Formula & Symmetry & Method & Energy separation between the two highest valence bands [eV] \\
\hline
PaNaO3 & Pm, No. 6 & ML-r2SCAN & 0.320 \\
Rb6HCl3F2 & P1 & ML-r²SCAN+rVV10 & 1.892 \\
PtBa & Fm-3m, No. 225 & ML-r2SCAN & 0.499 \\
C2H8Ag2ClP5O3S2 & P-1, No. 2 & ML-r²SCAN+rVV10 & 0.034 \\